Estimates, from a fitted model

For each compound: ML-estimated lattice constant [Å]; ML-estimated highest zone-centre phonon frequency [cm⁻¹]; ML-estimated bulk modulus [GPa]
CsVCO3F (P-6m2), 7.2 1411 40
MgCr1.95Rh0.05O4 (Fd-3m), 8.5 678 190
Ca0.33Lu0.67F2.34 (Fm-3m), 6.7 465 90
Nd4ScSe (F-43m), 10.0 190 46
Hg3N6Sc2 (R-3c), 5.33 870 100
RbSe2Y (R-3m), 4.20 192 39
As2CsRh2 (I4/mmm), 4.14 305 48
Al2Mn3SiW3 (P-62m), 6.8 441 200
Br3Ce3O6Ta (P63/m), 7.4 646 80
AlCrTiW (F-43m), 6.20 365 180
LuPbAu2 (Fm-3m), 6.9 130 100
In3Y5 (P63/mcm), 8.9 180 57
Cu0.99Pd0.01O (P63mc), 3.71 581 120
GeInPt5 (P4/mmm), 3.96 226 200